Machine-learning estimates, not calculations

* TaN(10-10) [P-62m]/cubic Mo3Ga(100) stack: ML-estimated r2SCAN+rVV10 interfacial work of separation 5.1 J/m^2
* rhombohedral SrCN2(01-12)/cubic SrMnO3(110) stack: ML-estimated r2SCAN+rVV10 interfacial work of separation 1.1 J/m^2
* cubic Si(100)/trigonal HfSe2(0001) stack: ML-estimated r2SCAN+rVV10 interfacial work of separation 0.4 J/m^2
* tetragonal Mo3B2(201)/pyrochlore Ca2Ta2O7(110) stack: ML-estimated r2SCAN+rVV10 (remark: this method failed a lab check: work of separation) interfacial work of separation 1.1 J/m^2
* tetragonal Ta4N5(001)/cubic V3Sb(100) stack: ML-estimated r2SCAN+rVV10 interfacial work of separation 3.3 J/m^2
* tetragonal InBi(001)/SiO2(001) [P4_12_12] stack: ML-estimated r2SCAN+rVV10 (remark: this method failed a lab check: work of separation) interfacial work of separation 0.9 J/m^2
* L12 Ni3Si(100)/monoclinic Hf2Te(001) stack: ML-estimated r2SCAN+rVV10 interfacial work of separation 2.8 J/m^2
* stannite Cu2CdSnTe4(001)/defect chalcopyrite ZnIn2Te4(001) stack: ML-estimated r2SCAN+rVV10 interfacial work of separation 0.9 J/m^2
* tetragonal Ta4N5(001)/anti-Ruddlesden–Popper Ca4Bi2O(001) stack: ML-estimated r2SCAN+rVV10 (remark: this method failed a lab check: work of separation) interfacial work of separation 1.6 J/m^2
* L12 Ni3Si(100)/orthorhombic IrGe(001) stack: ML-estimated r2SCAN+rVV10 interfacial work of separation 3.9 J/m^2
* Rh(111) on SrO(110) (rock salt structure): ML-estimated r2SCAN+rVV10 (remark: this method failed a lab check: a work of adhesion's change between two substrates) interfacial work of separation 1.5 J/m^2
* monoclinic MgWO4(010)/monoclinic Ag2SiS3(001) stack: ML-estimated r2SCAN+rVV10 interfacial work of separation 0.4 J/m^2
* cubic Ir(110)/orthorhombic PtGe2(010) stack: ML-estimated r2SCAN+rVV10 interfacial work of separation 3.6 J/m^2
* orthorhombic Fe3C(010)/orthorhombic Ti6Ge5(110) stack: ML-estimated r2SCAN+rVV10 interfacial work of separation 4 J/m^2
* Cmcm VB(001) on Pnma TiB(001): ML-estimated r2SCAN+rVV10 interfacial work of separation 4.9 J/m^2
* β-Mo2N(101)/fcc Pt(100) stack: ML-estimated r2SCAN+rVV10 interfacial work of separation 5.4 J/m^2